Ni3WO6 (Pa-3), neutral missing W atom (v_W), at the W-rich extreme by ML-r2SCAN => E_form 13.22 eV
NaLaTiS4 (P4/nmm), calculated at 300 K by ML-r2SCAN => monoisotopic lattice thermal conductivity 1.30 W/(m K)
Cd13Br24 (P-3) by ML-r2SCAN+rVV10 => electron effective mass m* 0.33 m₀
SrAs(10-10) [P-62m] on a SrN6(113) [Fddd] substrate by ML-r2SCAN+rVV10 with HSE06 band edges => valence band offset E_v(SrAs) − E_v(SrN6) 3.13 eV
YLa2Te3 (P-3m1) by ML-r2SCAN+rVV10 => E_form -1.74 eV per atom
Ni6RuSb (Fm-3m), (110) surface by ML-r2SCAN => vacuum work function 4.43 eV
calcium magnesium silicide (CaMgSi) (Pnma), Co substituting for Mg (Co_Mg), defect formation energy minimized over growth conditions by ML-r2SCAN with HSE06 band edges (remark: further charges may be stable) => formation energy with the Fermi level at midgap 1.28 eV
Ga2O3(100) [C2/m] on a BN(100) [F-43m] substrate by ML-r2SCAN+rVV10 with HSE06 band edges => valence band offset E_v(Ga2O3) − E_v(BN) -2.61 eV
Au3As (I4/mmm), (213) slab by ML-r2SCAN => vacuum work function 4.89 eV
Ba2SrAl2N4 (Pnma), temperature: 300 by ML-r2SCAN => Tr(κ_L)/3 of the isotopically pure material at room temperature (BTE, r2SCAN functional) 3.3 W/(m K)
Ca6AgAu (I4/mmm), (102) surface by ML-r2SCAN => vacuum work function 2.82 eV
Hf2CuBi (P21/m) by ML-r2SCAN => predicted bandgap 0.00 eV
Cu2SiS3(010) [Cc] on Cu(100) [Fm-3m] by ML-r2SCAN+rVV10 (remark: this method failed a lab check) => work of separation W_sep 1.66 J m⁻²
Fe2P on AlAs(001) by ML-r2SCAN with HSE06 band edges (remark: this method failed a lab check) => Φ_Bn 0.89 eV
In15Ga4Au5 (Pm) by ML-r2SCAN => predicted bandgap 0.00 eV
calcium hexafluoroplumbate (CaPbF6) (Fm-3m), Sb substituting for Pb (Sb_Pb) by ML-HSE06 (remark: further charges may be stable) => (+1/0) defect level above the top of the valence band 4.96 eV
P63/mmc InSe(0001) on P63/mcm Zr5Al3C(10-10) by ML-r2SCAN+rVV10 (remark: this method failed a lab check) => work of separation W_sep 1.50 J m⁻²
Sn2Bi4PF21 (P-1) by ML-r2SCAN+rVV10 => rigidity modulus 17.2 GPa
ThO2(110) [Fm-3m] on a LiO(10-10) [P6_3/mmc] substrate by ML-r2SCAN+rVV10 with HSE06 band edges => valence band offset E_v(ThO2) − E_v(LiO) -0.47 eV
Ca2Ir5Si4 (Pmmm) by ML-r2SCAN => E_form -0.89 eV per atom
Pt3Ir2Ga4Al (C2/m), (001) surface by ML-RPBE => adsorption energy of OH calculated with the RPBE functional -0.07 eV
BL AgAlP2Se6 by ML-r2SCAN+rVV10 (remark: this method failed a lab check) => ideal work of separation 0.257 J m⁻²
Sr2MgAsP (Cmc2_1), (130) slab by ML-r2SCAN+rVV10 => VBM depth below vacuum 3.44 eV
CaSiO3 (C2/c) by ML-r2SCANh => ε(0) 8.3
amorphous Ti0.6Sn0.4O2 on GaN by ML-r2SCAN with hybrid band edges (remark: a learned potential made the glass; this method failed a lab check) => conduction band offset E_c(Ti0.6Sn0.4O2) − E_c(GaN) 0.36 eV
non-crystalline yttrium lanthanum silicon oxide (La/(Y+La+Si) = 0.27, Si/(Y+La+Si) = 0.04) by ML-r2SCAN+rVV10 (remark: a learned potential made the glass) => formation energy relative to the pure elements -3.75 eV per atom
Gd4SiS3 (R-3m) by ML-r2SCAN => predicted bandgap 0.00 eV
non-crystalline boron yttrium aluminum oxide (B0.5Y0.37Al0.13O1.5) by ML-r2SCAN (remark: a learned potential made the glass) => static dielectric constant 10.0
La2MnCo3 (I-4) by ML-r2SCAN => unscreened plasma frequency 1.91 eV
zinc (Zn) (I4/mmm), single titanium impurity atom by ML-r2SCAN => impurity solution energy relative to its pure element -0.39 eV
ReFeNi2 (Pnnm) by ML-PBEsol => bulk modulus B 271 GPa
Mg3Mn4Cu14In4Rh14 (Amm2), (100) surface by ML-r2SCAN => E_ad of F using r²SCAN -1.10 eV